Task: estimate the ML-r2SCAN meta-GGA result for SrNiSb in F4̄3m.
Answer: shear modulus 27.7 GPa

Task: estimate the ML-r2SCAN meta-GGA result for CdZn₂P₂ in P3̄m1.
Answer: mean electron effective mass 0.190 electron masses

Q: What does ML-r2SCAN meta-GGA give for glassy iron-boron-phosphorus (66 at.% Fe, 14 at.% B and 20 at.% P) (remark: a learned potential made the glass)?
A: The formation energy is -0.10 eV/atom.

Q: What does ML-r2SCAN meta-GGA give for gallium dissolved at low concentration in ω-Ti?
A: The heat of solution from its element is -1.08 eV.

Q: What does ML-r2SCAN+U give for the (111) surface plane of NaLa₂Sb₃O₁₁ in Pn3̄?
A: The ionization potential is 6.42 eV.

Task: estimate the ML-r2SCAN+rVV10 result for P-3m1 HfS2(0001) on I4/mmm In(101) (remark: this method failed a lab check).
Answer: work of separation 0.48 J/m²

Task: estimate the ML model of a dielectric-dependent hybrid+SOC result for the junction between PbTiO₃ and AgSbO₃, pseudomorphic on AgNbO₃(001) (remark: this method failed a lab check).
Answer: hole barrier from the first layer into the second 0.52 eV

Q: What does ML-r2SCAN with HSE06 band edges give for Kᵢ in K₂LiCoH₆ in R3̄m (remark: further charges may be stable)?
A: The transition level above valence band (+1/0) is 3.86 eV.

Task: estimate the ML-HSE06 hybrid DFT result for Rb₆VSeO₁₀ in Pm.
Answer: formation energy -1.47 eV per atom

Task: estimate the ML-r2SCAN+rVV10 result for GaGeTe (0001)/LaP (100) (remark: this method failed a lab check).
Answer: work of separation 0.37 J/m²

Task: estimate the ML-r2SCAN+rVV10 with HSE06 band edges result for V_O in Ti₇GeO₁₆ in Cm (in the growth that favours it most) (remark: further charges may be stable).
Answer: formation energy with Fermi level in mid gap -0.81 eV

Q: What does ML-r2SCAN meta-GGA give for the (110) surface of RbTe4 in P21/c?
A: The surface energy is 0.14 J/m².

Task: estimate the ML-r2SCAN meta-GGA result for neutral V_La in La₂HfIn₉ in P4/mmm (La-rich).
Answer: formation energy 2.65 eV

Q: What does ML-r2SCAN meta-GGA give for amorphous Si71Al23B6 oxynitride with 50% N (remark: a learned potential made the glass)?
A: The static dielectric constant is 6.99.

Q: What does ML-r2SCAN+rVV10 with HSE06 band edges give for P63/mmc Sm(0001) on Fm-3m BaO(100) (remark: this method failed a lab check; 4f levels left out)?
A: The electron barrier is 0.00 eV.

Task: estimate the ML-HSE06+SOC result for the junction between In₀.₂₅Ga₀.₇₅As₀.₅₆₂₅Sb₀.₄₃₇₅ and ZnₓMg₁₋ₓSe (x = 0.4375), pseudomorphic on InP(001) (remark: this method failed a lab check).
Answer: electron barrier from the first layer into the second 0.48 eV

Q: What does ML-rev-vdW-DF2 give for Al₄Ag₂Se₁₀O₂₉ in P1̄?
A: The formation energy is -1.28 eV per atom.

Q: What does ML-HSE06+SOC give for the junction between In₀.₅₆₂₅Ga₀.₄₃₇₅As₀.₁₂₅Sb₀.₈₇₅ and AlSb, pseudomorphic on InAs(110) (remark: this method failed a lab check)?
A: The hole barrier from the first layer into the second is 0.54 eV.

Q: What does an ML model of a dielectric-dependent hybrid+SOC give for β-AlIn0.5Ga0.5O3/β-In0.25Ga1.75O3 on β-Ga2O3(010) (remark: this method failed a lab check)?
A: The hole barrier from the first layer into the second is -0.01 eV.

Q: What does ML-HSE06 hybrid DFT give for SrTiMoO6 in P-1?
A: The estimated band gap is 4.38 eV.

Task: estimate the ML-r2SCAN meta-GGA result for the (010) surface plane of Na₃CeNp₂S₆ in C2/m.
Answer: ionization potential 3.12 eV

Q: What does ML-r2SCAN meta-GGA give for a pair of Sc_W and W_Sc antisite defects in Sc₅WC₆ in C2/m (charge: 0)?
A: The energy to exchange two nearby atoms is -0.11 eV.

Task: estimate the ML-r2SCANh result for Gd₇InNb₈O₃₂ in C2.
Answer: electronic permittivity 4.45

Task: estimate the ML-DFT (PBEsol) result for VSbIr in P4/mnc.
Answer: resistivity at 300 K 96 μΩ cm